Surrogate-model predictions

* Cmcm TaB(010)/Pnnm CuSe$_{2}$(001) interface: estimated r2SCAN+rVV10 ideal work of separation 3.8 J/m^2
* I4/mmm TiAl3(001) on Pm-3m CuAu3(110): estimated r2SCAN+rVV10 ideal work of separation 3.4 J/m^2